Rough figures, taken from calculations and perturbed at random

formula & system & functional & result \\
\hline
m-HfO2 & Mg_Hf substitutional defect and substitutional C on the O site on neighbouring sites & approximate HSE06 & binding energy of the pair in charge state -4 -0.84 eV \\
4H-SiC & extra C atom between lattice sites immediately neighbouring a single B atom replacing Si & approximate HSE06 & binding energy evaluated at the valence band's top 3.71 eV \\